A fitted model's guesses for real and hypothetical materials:

Q: What does ML-HSE06 with spin–orbit coupling give for the In0.8125Ga0.1875As0.5P0.5/InP0.25As0.75 heterojunction on a (001) InP substrate (remark: this method failed a lab check)?
A: The barrier height for electrons going from the first layer to the second layer is -0.16 eV.

Task: estimate the ML-r²SCAN with hybrid band edges result for GaN with an a-Ho0.8Ta0.2Te1.7 overlayer (remark: a learned potential made the glass; this method failed a lab check; 4f levels left out).
Answer: CBO (insulator minus the semiconductor) 0.94 eV

Task: estimate the ML-hybrid DFT (HSE06) result for CaBe2Se3 (Imm2).
Answer: predicted E_gap 2.95 eV

Task: estimate the ML-r²SCAN+rVV10 result for the interface between Ru(0001) and CaTiO3(001) (remark: this method failed a lab check).
Answer: interfacial work of separation 1.41 J/m²

Task: estimate the ML-r²SCAN+rVV10 with HSE06 band edges result for monoclinic Ag2SiS3(001) on top of orthorhombic Sb2Se3(100).
Answer: barrier height for holes going from the film to the substrate -0.11 eV

Task: estimate the ML-r²SCAN+rVV10 with HSE06 band edges result for cubic Cu3TaS4(110) on top of cubic BaSnO3(110).
Answer: barrier height for holes going from the film to the substrate 2.20 eV

Q: What does ML-r²SCAN+rVV10 with HSE06 band edges give for cubic BN(110) on top of ZnH2(101) [P42/mnm]?
A: The barrier height for holes going from the film to the substrate is -0.38 eV.

Task: estimate the ML-r²SCAN+U result for Sr3Mg3Ti2F20 (R3).
Answer: hole effective mass mh* 24.8 m_e